Estimates, from a fitted model

# ML-estimated C13 [gigapascals]; ML-estimated linear thermal expansion coefficient [ppm/°C]
La$_{0.3}$Y$_{0.7}$ | 18.9 9.2
YAl$_{2}$Ni$_{2}$C | 93 10.2
Cs$_{3}$V$_{5}$O$_{14}$ | 20.3 17.4
Sc$_{0.95}$Mg$_{0.05}$ | 29.5 10.8
Ca$_{0.8}$Sr$_{0.2}$MgZnN$_{2}$ | 57 11.2
Si$_{3}$Ru$_{5}$ | 178 10.0
calcium magnesium oxide | 63 11.9
Y$_{0.85}$Tm$_{0.15}$ | 22.1 9.6
Ga$_{3}$Pb$_{5}$Br$_{19}$ (I4cm, no. 108) | 10.5 25.8
Mn$_{0.94}$Zn$_{0.06}$CO$_{3}$ | 75 12.9
BN3 | 17.8 23.6
CsSr$_{2}$ | 3.47 37.8
EuPt3 | 122 10.5
Ba$_{5}$Gd$_{8}$Mn$_{4}$H$_{4}$O$_{23}$ | 64 12.3
K$_{3}$SrTaF$_{10}$ | 23.9 24.9
BaTb$_{2}$Fe$_{2}$O$_{7}$ | 97 9.7
BaCoHF$_{3}$ | 41.2 18.7
Tl$_{0.81}$Pb$_{0.19}$ | 31.6 29.3
BaBr$_{0.97}$Y$_{0.03}$F (P4/nmm, no. 129) | 33.0 25.5